Estimates for ideal, clean interfaces

Calculations on the cubic BaO (100)/tetragonal ZnAl₂Se₄ (001) interface with ML-predicted r2SCAN+rVV10 yield a W_sep of 1.27 J m-2.
Calculations on Im-3m Mo(110) on P63/mmc Ru(10-10) with ML-predicted r2SCAN+rVV10 yield a W_sep of 5.74 J m-2.
Calculations on the cubic MgPd (100)/tetragonal Ba₂ZnN₂ (101) interface with ML-predicted r2SCAN+rVV10 (remark: this method failed a lab check: work of separation) yield a W_sep of 1.14 J m-2.
Calculations on the rhombohedral NiS (11-20)/cubic FeNi₃ (110) interface with ML-predicted r2SCAN+rVV10 yield a W_sep of 3.28 J m-2.
Calculations on the cubic Nb₃Sn (100)/cubic GaAs (110) interface with ML-predicted r2SCAN+rVV10 (remark: this method failed a lab check: work of separation) yield a W_sep of 2.18 J m-2.
With ML-predicted r2SCAN+rVV10, we obtain for the orthorhombic TaNi₃ (001)/cubic ScNi₂ (110) interface a W_sep of 4.37 J m-2.
With ML-predicted r2SCAN+rVV10, we obtain for the orthorhombic CaTiO₃ (001)/cubic Cu₃TaSe₄ (110) interface a W_sep of 0.86 J m-2.
Calculations on the orthorhombic Pd₃S (001)/cubic Ta (110) interface with ML-predicted r2SCAN+rVV10 yield a W_sep of 4.25 J m-2.
With ML-predicted r2SCAN+rVV10, we obtain for RuAl (110) on top of anti-CdI2-type Ta₂C (01−12) (remark: this method has passed no lab check, and failed one on pairs that react) a W_sep of 3.96 J m-2.
With ML-predicted r2SCAN+rVV10, we obtain for Pm-3m CsPbF3(110) on P-4m2 HgCdTe2(100) [zincblende (110)] a W_sep of 0.55 J m-2.
With ML-predicted r2SCAN+rVV10, we obtain for the tetragonal AgGaTe₂ (101)/tetragonal ZnF₂ (100) interface a W_sep of 0.31 J m-2.
With ML-predicted r2SCAN+rVV10, we obtain for the hexagonal MoP (10-11)/cubic LaMg₂ (110) interface a W_sep of 2.93 J m-2.
Calculations on the hexagonal CoSn (10-10)/tetragonal AgGaSe₂ (101) interface with ML-predicted r2SCAN+rVV10 (remark: this method failed a lab check: work of separation) yield a W_sep of 1.48 J m-2.
Calculations on the hexagonal Ti₅Si₃ (0001)/rhombohedral MgAl₂Se₄ (0001) interface with ML-predicted r2SCAN+rVV10 (remark: this method failed a lab check: work of separation) yield a W_sep of 0.73 J m-2.
Calculations on the hexagonal TiB₂ (0001)/orthorhombic InGaN₂ (100) [wurtzite (11-20)] interface with ML-predicted r2SCAN+rVV10 (remark: this method failed a lab check: work of separation) yield a W_sep of 4.59 J m-2.
With ML-predicted r2SCAN+rVV10, we obtain for the cubic Mo (111)/hexagonal Hf (0001) interface a W_sep of 4.39 J m-2.
Calculations on the orthorhombic SrCaGe (100)/tetragonal BaTe₂ (100) interface with ML-predicted r2SCAN+rVV10 yield a W_sep of 1.43 J m-2.
Calculations on Ce (111) on top of Pt-terminated delafossite-type PtCoO₂ (0001) with ML-predicted r2SCAN+rVV10 (remark: this method has passed no lab check, and failed one on pairs that react) yield a W_sep of 5.64 J m-2.
With ML-predicted r2SCAN+rVV10, we obtain for the orthorhombic RuB₂ (110)/rhombohedral SrCN₂ (01-12) interface (remark: this method failed a lab check: work of separation) a W_sep of 1.46 J m-2.
Calculations on P-3m1 Ag2F(10-10) on I4/mcm Ta2Si(101) with ML-predicted r2SCAN+rVV10 yield a W_sep of 2.83 J m-2.
Calculations on the trigonal CaZn₂As₂ (10-11)/rhombohedral RbYS₂ (10-11) interface with ML-predicted r2SCAN+rVV10 yield a W_sep of 0.57 J m-2.
Calculations on Ce(001) on W-ended W2B(001) (CuAl2 structure) with ML-predicted r2SCAN+rVV10 (remark: this method has passed no lab check, and failed one on pairs that react) yield a W_sep of 3.93 J m-2.
With ML-predicted r2SCAN+rVV10, we obtain for the cubic PdCu₃ (100)/hexagonal Sc₂O₂S (0001) interface (remark: this method failed a lab check: work of separation) a W_sep of 0.96 J m-2.
Calculations on the tetragonal TiAl (101)/rhombohedral InF₃ (0001) interface with ML-predicted r2SCAN+rVV10 (remark: this method failed a lab check: work of separation) yield a W_sep of 2.28 J m-2.